A machine-learned model estimated all of the following values to approximate the stated functional; they are not calculations or measurements. Some random noise has been added.

Note on Tl(0001) on rutile-type MgF2(101) with H impurities at 7.9e14 cm⁻² trapped beneath the film (remark: not checked against measurements): work of separation with surrogate r2SCAN is 0.0 J/m2.
Note on a defect pair in litharge-type SnO with Br on the O sublattice next to Be occupying one Sn site: pairing energy (isolated neutral defects minus neutral pair, positive if bound) with surrogate HSE06 is 2.4 eV.
With surrogate r2SCAN, the segregation energy (final minus initial energy as the dopant leaves the semiconductor interior for the best interface site) for an interstitial Cr atom located at the Si(001)/Cd (hcp) boundary (remark: an idealized interface) is -0.4 eV.
Entry for a film of Rh(001) on In2O3(110) (bixbyite structure) with 11.7 C atoms per square nanometre at the interface (remark: this method failed a lab check: a work of adhesion's change between two substrates): surrogate r2SCAN+rVV10 relaxed separation energy per unit area = about 1.7 J/m².
The predicted segregation energy per atom (most stable interface position minus a position inside the semiconductor) for substitutional Sb located at the SiGe(110)/Pd boundary (remark: an idealized interface), using surrogate r2SCAN, is -1.2 eV.
Evaluating the interface segregation energy for the Sc_i defect at the buried interface of La-covered SiGe(001) (remark: an idealized interface) with surrogate r2SCAN gives -2.15 eV.
Surrogate r2SCAN | one B atom in place of a host Si atom where Ti3Ga (relaxed from COD 1523233) meets Si(111) (remark: an idealized interface) | interfacial segregation energy | -1.06 eV
Using surrogate r2SCAN, we find that the dopant segregation energy (positive if the dopant prefers the semiconductor interior to every interface site) for a single Zn atom replacing Si sitting between the amorphous Ta0.6Si0.4O2.3 film and the Si(001) surface (remark: an idealized interface; a learned potential made the glass) is 0.0 eV.
For B at a site normally held by Si at the Si(110) face beneath a layer of ZrSi2 (remark: an idealized interface), the best-site segregation energy (interface minus semiconductor interior) at the surrogate r2SCAN level of theory is -1.7 eV.
Using surrogate r2SCAN, we find that the interfacial segregation energy for the Si-on-Ge substitution at the interface of Ni3Si on Ge(110) (remark: an idealized interface) is about -0.1 eV.
Surrogate HSE06 | Ag at a site normally held by W and the Pt adatom in adjacent positions in the monolayer WSe2 lattice | neutral-pair binding energy (positive when the pair is more stable than its separate neutral parts) | about 2.7 eV
Using surrogate r2SCAN, we find that the minimum segregation energy (interface minus semiconductor interior, at the most favourable site) for Sn substituting for Si where YPt2 meets Si(110) (remark: an idealized interface) is -0.3 eV.
For Sr substituting for Ga immediately neighbouring one P atom in place of a host As atom in InGaAs2 (P-4m2), the binding energy (cost of moving the two defects far apart, all species neutral) at the surrogate HSE06 level of theory is 0.52 eV.
For reference, the surrogate r2SCAN+rVV10 relaxed separation work (lower of the values for leaving the impurity on the film or on the substrate) for Ir(111)/ZrO2(-111) (baddeleyite structure) with a sheet density of 4.5e14 Mg atoms per cm² between film and substrate (remark: this method failed a lab check: a work of adhesion's change between two substrates) is about 1.76 J/m2.
If surrogate HSE06 is used for a vacancy on the C sublattice in the first coordination shell of the Sr_Si substitutional defect in SiC (F-43m), the resulting neutral-pair binding energy is about 5.0 eV.
The interstitial-to-cluster binding energy obtained with surrogate HSE06 for one Zn atom in an interstitial position trapped by a vacancy decorated with two Te on adjacent substitutional sites in Ge (Fd-3m) (remark: all defects neutral) is 3.71 eV.
